These calculated values have been blurred a little, so none is exact

[approximate HSE06] α-Al2O3, complex of calcium replacing an aluminum atom and a V_Al vacancy (remark: Ca_Al–v_Al can rearrange into a lower defect): -2/-3 level below the conduction band minimum = 6.01 eV
[approximate HSE06] cubic Y2O3 (space group Ia-3), zirconium replacing an yttrium atom: transition level below conduction band (0/-1) = 0.31 eV